Predictions of a model fitted to DFT for materials that may not exist (not simulated directly).

Compound & Space group & Case & Method & Remark & Result \\
\hline
As$_{4}$O$_{4}$PbSe$_{4}$Sr & C2 & at a temperature of 300 K & ML-r2SCAN & - & κ$_{L}$ (isotopically pure) 0.56 W/(m·K) \\
BaSnO$_{3}$(100)/MgGeO$_{3}$(110) interface & - & - & ML-r2SCAN+rVV10 with HSE06 band edges & - & valence band lineup (BaSnO$_{3}$ measured from MgGeO$_{3}$) 0.66 eV \\
ordered Hf$_{0.5}$Ti$_{2.5}$N$_{2}$ & C2/m & (001) face & ML-r2SCAN+rVV10 & - & WF 3.51 eV \\
CuO$_{2}$Pd & Amm2 & - & ML-r2SCAN & without LO-TO splitting & highest phonon wavenumber at q = 0 (without LO–TO splitting) 630 1/cm \\
amorphous Si76Zr20B4 oxide & - & - & ML-r2SCAN+rVV10 & a learned potential made the glass & formation energy per atom -3.06 eV atom⁻¹ \\
CHf$_{4}$N & P$\bar{3}$m1 & (01$\bar{1}$4) face & ML-r2SCAN & - & WF 3.55 eV \\
cobalt(IV) oxide (CoO$_{2}$) & P$\bar{3}$m1 & - & ML-r2SCAN+U & without LO-TO splitting & highest phonon wavenumber at q = 0 (without LO–TO splitting) 634 1/cm \\
B$_{2}$O$_{7}$Ti$_{2}$ & Fd$\bar{3}$m & (311) face & ML-r2SCAN & - & E$_{surf}$ 0.57 J/m² \\
LiBi2Sb2P2S11 & C2 & - & ML-r2SCAN & - & bulk modulus 22.0 GPa \\
bismuth(III) iodide (BiI$_{3}$) & P$\bar{3}$1m & O-on-Bi substitution (O$_\text{Bi}$) & ML-r2SCAN+rVV10 with HSE06 band edges & further charges may be stable & trap level E$_{t}$ − E$_{v}$ (0/+) 0.80 eV \\
B$_{4}$Co$_{8}$Mn$_{3}$O$_{24}$Si$_{2}$ & P4$_{1}$22 & (001) face, from the bulk band edges & ML-HSE06 & - & ionization potential 6.27 eV \\
Pd5InP & P4/mmm & - & ML-r2SCAN & - & bulk modulus 172 GPa \\